Estimates, from a fitted model

Columns: ML-estimated volume per atom V₀ [Å³]; ML-estimated melting point T_m [K]; ML-estimated enthalpy of formation [eV/at.]; ML-estimated shear modulus G [GPa]
K3GaSb2 (No. 14) 36.7 870 -0.51 8.7
LuGe3Si2 (No. 191) 19.01 1100 -0.27 49.0
MoPdSeS6 (No. 2) 22.5 780 -0.37 12.6
NdAgTe4 29.9 1200 -0.78 21.2
Na2Hg3S3O10 15.41 790 -1.35 15.1
C16H8Br2N6SrO4 13.00 650 -0.20 7.0
K2Si2Zn2O7 14.09 1300 -2.58 31.2
CsFeTe2H3NO10 13.01 770 -1.18 20.3